# Values estimated by a neural network for known or invented materials (not simulated directly)

Q: What does ML-r2SCAN give for Ge(SeO3)2 [P21/c]?
A: The incompressibility is 44.1 GPa.

Task: estimate the ML-HSE06 result for a (110)-oriented Ge5TeS9 surface [P-4, tetragonal] (from the bulk band edges).
Answer: IP 6.61 eV

Task: estimate the ML-r2SCAN+D3 result for a-Ga5Ge11As18Te66 (at.%) (remark: a learned potential made the glass).
Answer: estimated band gap Eg excluding band-tail states 0.99 eV

Task: estimate the ML-r2SCAN with hybrid band edges result for a film of a-HfZrO4 on InP (remark: a learned potential made the glass; this method failed a lab check).
Answer: conduction-band offset (HfZrO4 minus InP) 2.33 eV

Task: estimate the ML-r2SCAN+rVV10 result for a-Ge5Se85S10 (at.%) (remark: a learned potential made the glass).
Answer: E-modulus 11.4 GPa

Q: What does ML-r2SCAN+rVV10 give for C14H10N4O6 [P21/c, monoclinic]?
A: The electron band mass is 6.0 m0.

Q: What does ML-r2SCAN give for a dilute Sr dopant in alpha-aluminum?
A: The heat of solution ΔH_sol from the pure element is 1.71 eV.

Q: What does ML-r2SCAN with hybrid band edges give for a film of a-Hf0.7Si0.3O1.71N0.19 on GaN (remark: a learned potential made the glass; this method failed a lab check)?
A: The conduction-band offset (Hf0.7Si0.3O1.71N0.19 minus GaN) is 2.22 eV.

Task: estimate the ML-r2SCAN+rVV10 with HSE06 band edges result for P63/mmc Al5C3N(0001) on F-43m ZnSe(110).
Answer: valence-band offset (Al5C3N minus ZnSe) 0.71 eV

Task: estimate the ML-r2SCAN result for a dilute Ga dopant in body-centered cubic tungsten.
Answer: heat of solution ΔH_sol from the pure element 0.75 eV

Q: What does ML-r2SCAN give for the point defect V_Au[0] in AuSrBa [I4mm, tetragonal] (Au-rich)?
A: The ΔEf is 1.45 eV.

Q: What does ML-r2SCAN give for a neutral N vacancy in BaLaZnCoN [Pm] (N-rich)?
A: The ΔEf is 3.00 eV.

Task: estimate the ML-r2SCAN+rVV10 result for cubic CuI(110) on a cubic BaSnO3(100) substrate (remark: this method failed a lab check).
Answer: work of separation W_sep 0.51 J/m^2

Task: estimate the ML-HSE06 + SOC result for the In0.25Al0.25Ga0.5P/AlAs interface, pseudomorphic on GaAs(001) (remark: this method failed a lab check).
Answer: conduction-band offset (AlAs minus In0.25Al0.25Ga0.5P) -0.04 eV

Q: What does ML-HSE06 on a learned potential's paths give for Ra vacancy migration in scheelite MoRaO4 (ion charge: 2, path: the easiest)?
A: The diffusion barrier is 1.51 eV.

Q: What does ML-HSE06 + SOC give for the GaAs/Al0.375Ga0.625As0.1875P0.8125 interface, pseudomorphic on Ge(110) (remark: this method failed a lab check)?
A: The valence-band offset (GaAs minus Al0.375Ga0.625As0.1875P0.8125) is 0.48 eV.

Q: What does ML-HSE06 give for SnCs2Br5F [Fmm2, orthorhombic]?
A: The estimated electronic band gap is 2.86 eV.

Q: What does ML-r2SCAN give for PbCs2F6 [P-3m1, trigonal]?
A: The estimated electronic band gap is 4.47 eV.

Q: What does ML-r2SCAN+U give for NaLiTi3O7 [Fmmm]?
A: The shear modulus μ is 53 GPa.

Task: estimate the ML-r2SCAN result for Ba2MgIn2N4 [P21/m].
Answer: estimated electronic band gap 1.21 eV

Q: What does ML-HSE06 give for AlInSiTe2O11 [C2/c]?
A: The high-frequency dielectric constant is 3.52.

Q: What does ML-r2SCAN give for Ba3GeO5 [I4/mcm, tetragonal]?
A: The hole mass is 1.39 m0.

Task: estimate the ML-r2SCAN result for a dilute Ge solute in Sn [I41/amd].
Answer: heat of solution ΔH_sol from the pure element 0.47 eV

Task: estimate the ML-r2SCAN+rVV10 with HSE06 band edges result for the tetragonal WSi2(101)/cubic Li3Sb(110) contact (remark: this method failed a lab check).
Answer: φBn 0.34 eV